# Output of a DFT surrogate for materials that may not exist

RbAgUS₃ (100) (#63), from the bulk band edges
functional: ML-r2SCAN
ionization potential (IP): 4.11 eV

interface between crystalline Zr₃TaC₄ and HfSiO₄
functional: ML-r2SCAN
remark: a learned potential made the glass
unrelaxed W_sep: 1.22 J/m2

Ca6Sb2AsP (P21/c), La on Ca's site
functional: ML-r2SCAN+rVV10 with HSE06 band edges
remark: further charges may be stable
acceptor ionization energy (0/-): 1.75 eV

Mg₄Ti₄AlPt₃Au₄ (#38)
functional: ML-r2SCAN
E_f: -0.71 eV/atom

Hf₄AlBi₂ (#140)
functional: ML-r2SCAN
estimated VBM–CBM gap: 0.00 eV

interface of AlP with AlAsSb (Sb content 31.25%) on a (001) AlAs₀.₆₂₅Sb₀.₃₇₅ substrate
functional: ML-HSE06 with spin–orbit coupling
remark: this method failed a lab check
hole barrier from AlP into AlAs₀.₆₈₇₅Sb₀.₃₁₂₅: -0.54 eV

In₈SnGe₃As₁₂ (0001) (#187)
functional: ML-r2SCAN+rVV10
work function φ: 4.89 eV

Sb₂Te₂Pd₄Se₃ (#111), Pd–Sb exchange defect, charge: 0
functional: ML-r2SCAN
E_f (close antisite pair): 1.68 eV

interface of GaP with In₀.₁₈₇₅Al₀.₄₃₇₅Ga₀.₃₇₅P on a (001) In₀.₃₇₅Al₀.₆₂₅P substrate
functional: ML-HSE06 with spin–orbit coupling
remark: this method failed a lab check
electron barrier from GaP into In₀.₁₈₇₅Al₀.₄₃₇₅Ga₀.₃₇₅P: -0.01 eV

Pd (111)/Zr-ended CaZrO₃ (010)
functional: ML-r2SCAN+rVV10 with HSE06 band edges
Schottky barrier Φn: 2.94 eV

YTbFeAlO₆ (#4)
functional: ML-HSE06
E_f: -3.11 eV/atom

amorphous Mg44Al29Ge27 oxide
functional: ML-HSE06
remark: a learned potential made the glass
estimated band gap Eg including band-tail states: 4.69 eV

cubic TiRu (110) on monoclinic In₂Ge₂O₇ (111)
functional: ML-r2SCAN+rVV10 with HSE06 band edges
remark: this method failed a lab check
Schottky barrier Φn: -0.05 eV

Ba₃ScU₂O₉ (#8), Ba vacancy hopping, ion charge: 3, path: the easiest
functional: ML-r2SCAN on a learned potential's paths
migration barrier Em: 2.38 eV

ZnAlON (#129), T/K = 300
functional: ML-r2SCAN
lattice thermal conductivity without isotope scattering: 32.2 W/(m K)

SrBaLaBiO6 (P42/m)
functional: ML-r2SCANh
static dielectric constant: 23.0

La₃Ga₅Ni₁₀Sn₃ (111̄) (#10)
functional: ML-r2SCAN
work function φ: 3.78 eV

monolayer ZrSe2 on TiN(100)
functional: ML-r2SCAN+rVV10
unrelaxed work of adhesion: 1.00 J/m2

As–Sb–P–Te glass (23 at.% As, 11 at.% Sb, 39 at.% P and 27 at.% Te)
functional: ML-r2SCAN+rVV10
remark: a learned potential made the glass
formation energy E_f: 0.14 eV/atom

AuGa (101) (#62)
functional: an ML model of the study of adsorption in HSE06+D4 (starting from r2SCAN's structures)
energy of adsorption of hydrogen from D4-corrected HSE06: -0.05 eV

Pbam PbZrO3(001) on P-4m2 InGaP2(112) [zincblende (110)]
functional: ML-r2SCAN+rVV10 with HSE06 band edges
hole barrier from PbZrO₃ into InGaP₂: -1.66 eV

AgAl3As2Te2 (P-4m2), Ag migration by the vacancy mechanism, charge: 1, path: the easiest
functional: ML-r2SCAN+rVV10 on a learned potential's paths
migration barrier Em: 0.40 eV

ZrSb(PO4)3 (C2/m)
functional: ML-r2SCAN
effective mass of holes: 5.9 mₑ

YHf₇O₁₆ (#225)
functional: ML-r2SCAN
E_f: -3.67 eV/atom